Machine-learning estimates for known or invented materials (not first-principles results):

ML-r2SCAN+U predicts that NiAl2PoO6 [R3] has a hole density of states mass of 8.0 m_e.
ML-r2SCAN+rVV10 gives O13H21Cl2Tc [P-1] a hole density of states mass of 18.7 m_e.
ML-r2SCAN+rVV10 gives RbLi2CdBr5 [I4/mcm] a hole density of states mass of 4.2 m_e.
ML-r²SCAN gives NaBiO2 [I41/amd] a hole density of states mass of 0.69 m_e.
ML-r²SCAN gives K2PtTe3S12 [R-3m] a hole density of states mass of 3.51 m_e.
ML-r2SCAN+rVV10 predicts that CsRbAg6Te4 [C2/m] has a hole density of states mass of 1.07 m_e.
ML-r2SCAN+rVV10 gives Cs2La2UTe6 [I-42m] a hole density of states mass of 4.6 m_e.
ML-r2SCAN+U predicts that ScTi6SiO13 [R-3] has a hole density of states mass of 14.5 m_e.
ML-r²SCAN gives RbNa2AsO4 [I-42m] a hole density of states mass of 14.4 m_e.
ML-r²SCAN predicts that gamma-lanthanum metaborate has a hole density of states mass of 6.6 m_e.
ML-r²SCAN predicts that Fr3RbOs2O8 [P-3m1] has a hole density of states mass of 17.8 m_e.
ML-r²SCAN predicts that La2HfN2S2 [P3m1] has a hole density of states mass of 1.71 m_e.
ML-r2SCAN+U predicts that Zr2GeMoP9W2O33 [P-1] has a hole density of states mass of 12.4 m_e.
ML-r2SCAN+U predicts that Cs2ZnNi2SnO8 [P-1] has a hole density of states mass of 8.2 m_e.
ML-r2SCAN+U gives Mn5Si3O12 [P1] a hole density of states mass of 9.3 m_e.
ML-r²SCAN gives Ba2MgPt2O7 [Cmm2] a hole density of states mass of 4.8 m_e.
ML-r2SCAN+rVV10 predicts that Na2CaSc2SiH2S8 [P21] has a hole density of states mass of 3.56 m_e.
ML-r²SCAN gives RaNbO(ClO3)5 [P63mc] a hole density of states mass of 16.6 m_e.
ML-r²SCAN predicts that Ba3Cl2F4 [I4/mmm] has a hole density of states mass of 7.9 m_e.
ML-r2SCAN+U+rVV10 predicts that K2NaVI6 [C2/m] has a hole density of states mass of 2.81 m_e.
ML-r2SCAN+rVV10 gives C15H14BrN2O3V [Pc] a hole density of states mass of 10.0 m_e.
ML-r²SCAN predicts that SrMnOSe [Pnma] has a hole density of states mass of 7.5 m_e.
ML-r2SCAN+rVV10 predicts that La3MgAlSe7 [P63] has a hole density of states mass of 1.68 m_e.
ML-r²SCAN gives WSeF2 [Amm2] a hole density of states mass of 2.25 m_e.
ML-r2SCAN+rVV10 predicts that indium oxide fluoride (InOF) [Pmmn] has a hole density of states mass of 4.6 m_e.
ML-r2SCAN+rVV10 gives C3H11I3TlNSi [P21/c] a hole density of states mass of 2.26 m_e.
ML-r2SCAN+rVV10 gives B14H14CdCl2N2O [P-1] a hole density of states mass of 7.9 m_e.
ML-r²SCAN predicts that Gd2SiO4S [Pbcm] has a hole density of states mass of 3.59 m_e.
ML-r²SCAN predicts that Mg3Zn6Cd3Te8S4 [C2] has a hole density of states mass of 1.23 m_e.
ML-r2SCAN+rVV10 gives N6H8B2O4 [P-1] a hole density of states mass of 7.0 m_e.
ML-r²SCAN gives Ba3Ce2ZrN6 [C2/m] a hole density of states mass of 1.74 m_e.
ML-r2SCAN+rVV10 predicts that RbSrCdCl5 [C2/c] has a hole density of states mass of 7.2 m_e.